Estimates for ideal, clean interfaces

Pd(001)–W₂B(101) interface; ML-predicted r2SCAN+rVV10 (remark: this method has passed no lab check, and failed one on pairs that react); interface separation energy: 5.09 J m-2
CuAu(101)–LaPO₄(010) interface; ML-predicted r2SCAN+rVV10 (remark: this method failed a lab check: a work of adhesion's change between two substrates); interface separation energy: 0.53 J m-2
I4/mmm Y2BiO2(001) on Fm-3m CaO(100); ML-predicted r2SCAN+rVV10 (remark: this method failed a lab check: work of separation); work of separation per unit area: 0.49 J m-2
hexagonal Mn₅Ge₃(101̄0)/monoclinic ZrTe₃(001) interface; ML-predicted r2SCAN+rVV10; work of separation per unit area: 0.91 J m-2
cubic LaSe(100)/rhombohedral B₆P(0001) interface; ML-predicted r2SCAN+rVV10 (remark: this method failed a lab check: work of separation); work of separation per unit area: 2 J m-2
marcasite-type OsSb₂(010)/orthorhombic BiNbO₄(010) interface; ML-predicted r2SCAN+rVV10; work of separation per unit area: 0.71 J m-2
cubic Cu₃Au(111)/monoclinic ZnV₂O₆(001) interface; ML-predicted r2SCAN+rVV10 (remark: this method failed a lab check: work of separation); work of separation per unit area: 0.9 J m-2
I4/mcm RbN3(001) on Fm-3m CoO(100); ML-predicted r2SCAN+rVV10; work of separation per unit area: 0.6 J m-2